{"formula": "CaAs2SeO6", "sg": "P4_2/mcm, no. 132", "case": "Cs replacing Ca", "xc": "ML-HSE06", "remark": "further charges may be stable", "acceptor ionization energy (0/−1) [eV]": 0.57}
{"formula": "W9Zn7", "sg": "Cmmm, no. 65", "xc": "ML-r²SCAN", "incompressibility [GPa]": 202}
{"formula": "Rh on AlAs(110)", "xc": "ML-r²SCAN", "areal energy density of the interface [J/m²]": -0.23}
{"formula": "KxAg1−xNbO3 (x = 0.5)/K0.5Ag0.5Ta0.5Sb0.5O3 grown on SrTiO3(001)", "xc": "an ML model of a dielectric-dependent hybrid + spin-orbit coupling", "remark": "this method failed a lab check", "conduction band offset of the second layer with respect to the first layer [eV]": 1.61}
{"formula": "Cd6InAl8Sb9Se6", "sg": "C2", "xc": "ML-r2SCAN+rVV10", "incompressibility [GPa]": 52}
{"formula": "DyOF", "sg": "R-3m", "xc": "ML-HSE06", "optical permittivity ε_opt": 3.15}
{"formula": "Al0.3125Ga0.6875As0.4375P0.5625/GaAs1−xPx (x = 0.75) grown on AlAs(001)", "xc": "ML-HSE06 + spin-orbit coupling", "remark": "this method failed a lab check", "conduction band offset of the second layer with respect to the first layer [eV]": -0.02}
{"formula": "gallium lanthanum silicon oxide glass (La/(Ga+La+Si) = 0.12, Si/(Ga+La+Si) = 0.09)", "xc": "ML-r2SCAN+rVV10", "remark": "a learned potential made the glass", "mass density (ρ) [g/cm³]": 5.09}